ML estimates for real and hypothetical materials (not calculations)

Q: What does ML-r2SCAN+rVV10 give for TlPO2 [Pbcm, orthorhombic]?
A: The ΔHf is -1.64 eV atom⁻¹.